Estimated by a model fitted to DFT

P6<sub>3</sub>/mcm Zr<sub>5</sub>Ge<sub>3</sub>(0001) deposited on R-3m KNdS<sub>2</sub>(0001) by surrogate r2SCAN+rVV10 (remark: this method failed a lab check: work of separation) → work of separation per unit area 0.77 J/m2
Fm-3m PtIn2(111) on F-43m GaAs(110) by surrogate r2SCAN+rVV10 (remark: this method failed a lab check: work of separation) → work of separation per unit area 0.88 J/m2